Surrogate-model predictions

## Fm-3m Au(100) on I4/mcm V5Si3(101)
ML-estimated r2SCAN+rVV10 results
separation work: 3.35 J/m2

## WB (112)–Zn (0001) interface
ML-estimated r2SCAN+rVV10 results
remark: this method has passed no lab check, and failed one on pairs that react
ideal work of separation (W_sep): 2.19 J/m2

## LiTaO3 (11−20)–Au (001) interface
ML-estimated r2SCAN+rVV10 results
remark: this method failed a lab check: a work of adhesion's change between two substrates
ideal work of separation (W_sep): 0.72 J/m2

## orthorhombic PtGe (001)/monoclinic MoO2 (10-1) junction
ML-estimated r2SCAN+rVV10 results
separation work: 0.93 J/m2

## P212121 BaSiO3(001) on F-43m InAs(110)
ML-estimated r2SCAN+rVV10 results
separation work: 0.38 J/m2

## NaCl (110)–Sc (0001) interface
ML-estimated r2SCAN+rVV10 results
remark: this method failed a lab check: a work of adhesion's change between two substrates
ideal work of separation (W_sep): 0.88 J/m2

## R-3m Bi(0001) on Cmcm CaAg(001)
ML-estimated r2SCAN+rVV10 results
separation work: 1.14 J/m2

## Ti-ended Ti2SC (0001)–Sc (0001) interface
ML-estimated r2SCAN+rVV10 results
remark: this method has passed no lab check, and failed one on pairs that react
ideal work of separation (W_sep): 3.37 J/m2